1. C12H20CuN12Mn2O18 in P-1, No. 2: ML-r2SCAN+rVV10 gap slope with pressure -44 meV/GPa
2. CuYBaSiO5 in R-3, No. 148: ML-r2SCAN gap slope with pressure 18 meV/GPa
3. W2FeS4 in C2/c, No. 15: ML-r2SCAN gap slope with pressure -7 meV/GPa
4. Mo3Ni2MgY6O18 in P21/c, No. 14: ML-r2SCAN+U gap slope with pressure -7 meV/GPa
5. C10H6BrN3S in P-1, No. 2: ML-r2SCAN+rVV10 gap slope with pressure -110 meV/GPa
6. double perovskite OsInSr2O6: ML-r2SCAN+U gap slope with pressure -2 meV/GPa
7. KH3S2O8 in P21/c, No. 14: ML-r2SCAN gap slope with pressure 139 meV/GPa
8. SrLiBF6 in Cmm2, No. 35: ML-r2SCAN gap slope with pressure 102 meV/GPa
9. Al3HfBH16 in P-43m, No. 215: ML-r2SCAN+rVV10 gap slope with pressure -120 meV/GPa
10. Th3Sr2O8 in R-3m, No. 166: ML-r2SCAN gap slope with pressure 13 meV/GPa
11. NiTl4Mn2H2F12 in P-1, No. 2: ML-r2SCAN+U gap slope with pressure -39 meV/GPa
12. Y4ZrGeO10 in Ama2: ML-r2SCAN gap slope with pressure 18 meV/GPa
13. RbBi(SO4)Cl2 in P212121: ML-r2SCAN gap slope with pressure -23 meV/GPa
14. BaSb in P-62m, No. 189: ML-r2SCAN+rVV10 gap slope with pressure -2 meV/GPa
15. RbLi2Ba2F7 in P21/c: ML-r2SCAN gap slope with pressure 111 meV/GPa
16. Ga3Na4Ge3O12Br in P-43n, No. 218: ML-r2SCAN gap slope with pressure 69 meV/GPa